Ag3Mo4 (R-3) by ML-r²SCAN -> rms Fermi velocity 4.73 ×10⁵ m/s
cubic Y28Al7ZnRu4 (#216) by ML-r²SCAN -> rms Fermi velocity 1.29 ×10⁵ m/s
hexagonal Au2Al5 (#194) by ML-r²SCAN -> rms Fermi velocity 7.55 ×10⁵ m/s
cubic GeMn2Te4 (#227) by ML-r2SCAN+rVV10 -> rms Fermi velocity 3.07 ×10⁵ m/s
Te2Al6Sn (C2/m) by ML-r²SCAN -> rms Fermi velocity 8.1 ×10⁵ m/s
monoclinic Sr4ZnNi2Sb3 (#12) by ML-r²SCAN -> rms Fermi velocity 3.41 ×10⁵ m/s
monoclinic Y3Au2Al4 (#12) by ML-r²SCAN -> rms Fermi velocity 4.39 ×10⁵ m/s
orthorhombic Ca2IrSn6 (#38) by ML-r²SCAN -> rms Fermi velocity 6.12 ×10⁵ m/s
monoclinic Sr3Au4In7 (#12) by ML-r²SCAN -> rms Fermi velocity 6.12 ×10⁵ m/s
tetragonal Ti4NiIr (#123) by ML-r²SCAN -> rms Fermi velocity 3.87 ×10⁵ m/s
YTi2In8 (C2/m) by ML-r²SCAN -> rms Fermi velocity 4.13 ×10⁵ m/s
orthorhombic Gd2In3Ga5 (#72) by ML-r²SCAN -> rms Fermi velocity 6.08 ×10⁵ m/s